GeH6Br8O5 in P2_1/m, No. 11 by ML-r²SCAN+rVV10 => universal anisotropy index 1.49
InPd2Si2 in I4/mmm, No. 139 by ML-DFT-r2SCAN => absorption of a small sphere in water (400 to 700 nm) 17.1 μm²/μm³